| Compound | Space group | Functional | Excess of the least direct gap over the band gap by DD-r2SCANH [eV] |
|---|---|---|---|
| monoclinic Zn<sub>4</sub>O(PO<sub>4</sub>)<sub>2</sub> | No. 14 | ML-DD-r2SCANH with spin-orbit coupling | 0.007 |